Surrogate-model predictions.

formula	symmetry	case	functional	remark	result
InMoNb	No. 42	(001) surface	ML-r2SCAN	-	adsorption energy of F by r2SCAN -0.63 eV
CuRuIr2	Pmmm	-	ML-HSE06	-	estimated band gap 0.00 eV
AsO2Sm4W	No. 119	-	ML-PBEsol	-	bulk modulus 110 GPa
a-Al0.48Ti0.33Hf0.19Ox	-	-	ML-r2SCAN	a learned potential made the glass	static dielectric constant 16.2
Ti4V2Ga2Pd11Au3	Cmce	-	ML-r2SCAN	-	estimated band gap 0.00 eV
CdO48Si21V2	No. 5	-	ML-HSE06	-	estimated band gap 4.23 eV
a-Ta-Sc-Ti-O-N (cation ratio Ta:Sc:Ti = 74:20:6, N/(N+O) = 0.19)	-	-	an ML model of a learned potential	-	density 6.09 g/cm³
Zn5In2S8	P2	-	ML-HSE06	-	estimated band gap 2.69 eV
Si (elemental silicon)	No. 223	(110) surface, from the bulk band edges	ML-r2SCAN	-	ionization potential 5.48 eV
single-layer Bi2Se3 supported on Hf(0001)	-	-	ML-r²SCAN+rVV10	-	unrelaxed work of separation 5.18 J/m²
cubic ZnGa2O4(111) deposited on hexagonal AlN(10-10), fit 2	-	-	ML-r²SCAN+rVV10	this method failed a lab check	work of separation 2.99 J/m²
rhombohedral AlF3(01-12) deposited on perovskite YScO3(110)	-	-	ML-r²SCAN+rVV10	this method failed a lab check	work of separation 1.68 J/m²
LaOF (lanthanum oxide fluoride)	No. 129	N replacing O	ML-r²SCAN with HSE06 band edges	further charges may be stable	transition level above valence band (0/-1) 2.20 eV
C2/m In2Si2O7(110) on Fm-3m PaN(100)	-	-	ML-r²SCAN+rVV10	this method failed a lab check	work of separation 2.43 J/m²
Pd(111) coating on Li3PO4(110) (lithiophosphate type)	-	-	ML-r²SCAN+rVV10 with HSE06 band edges	-	electron barrier 5.18 eV